Estimated by a model fitted to DFT

ML-predicted r2SCAN+rVV10 gives the Fe₃C(010) (Pnma)/HgCdTe₂(100) (P4̄m2) [zincblende (110)] interface (remark: this method failed a lab check: work of separation) a work of separation of 1.9 J/m². ML-predicted r2SCAN+rVV10 predicts that the MgPd(100) (Pm3̄m)/Ca(100) (Fm3̄m) interface has a work of separation of 2.5 J/m². ML-predicted r2SCAN+rVV10 predicts that the HoTe(100) (Fm3̄m)/Sr₃P₄(010) (Fdd2) interface (remark: this method failed a lab check: work of separation) has a work of separation of 0.8 J/m². ML-predicted r2SCAN+rVV10 gives the NiSi₂(111) (Fm3̄m)/YGe₃(010) (Cmcm) interface a work of separation of 2.3 J/m².